Estimated by a model fitted to DFT

GeO2 (space group P42/mnm), +3 state of interstitial Ga, rutile | surrogate r2SCAN | long-range migration barrier: 0.33 eV